Surrogate-model predictions

monoclinic HfO<sub>2</sub> (P2<sub>1</sub>/c, monoclinic), pair made of copper at an interstitial site and nitrogen at an interstitial site (Cu<sub>i</sub>–N<sub>i</sub>) by ML-HSE06 hybrid DFT (remark: shallow levels aren't counted) -> transition level above valence band (+3/+2) 1.9 eV
4H-SiC (P63mc), Mg on C's site next to interstitial Fe by ML-predicted HSE06 hybrid DFT -> binding energy (positive if they attract) (Mg_C(-2) + Fe_i(+1) → Mg_C–Fe_i(-1)) 1.81 eV